These calculated values have been blurred a little, so none is exact.

For a system consisting of Liᵢ–V_Hf in m-HfO₂ (remark: the host may rearrange around v_Hf–Li_i(+1); the host may rearrange around v_Hf–Li_i(0)), the approximate r2SCAN metastable (0/1+) CTL above the VBM is 0.58 eV.
For the metastable (4−/3−) CTL above the VBM for Hᵢ–F_O in wurtzite BeO (remark: some electrons of F_O–H_i(-4) may be the host's own; F_O–H_i(-4) may not be converged), the approximate r2SCAN value is 7.69 eV.
Question: For Zr_La in hexagonal La₂O₃ (P3̄m1) (remark: a level of Zr_La(0) may be missing), what is the metastable (0/1+) CTL above the VBM in approximate HSE06? Answer: about 4.84 eV.
Modelling N on O's site next to Ti on Hf's site in HfZrO4 (Pc, an ordered alloy) with approximate HSE06, one finds that the metastable (2+/3+) CTL above the VBM is about 1.6 eV.
Using approximate HSE06, we find that the metastable (3+/4+) CTL above the VBM for V_N–O_N in hexagonal GaN is -0.1 eV.
The metastable (3+/4+) CTL above the VBM that approximate HSE06 assigns to V_O–S_O in beta-Ga₂O₃ is 1.78 eV.
If approximate r2SCAN is used for Hᵢ–N_O in rhombohedral perovskite LaAlO₃ (remark: the host may rearrange around N_O–H_i(+2)), the resulting metastable (1+/2+) CTL above the VBM is about -0.15 eV.
For C on O's site next to In on Hf's site in monoclinic HfO2 (P21/c), we find the approximate PBE0 metastable (0/1+) CTL above the VBM to be 3.0 eV.
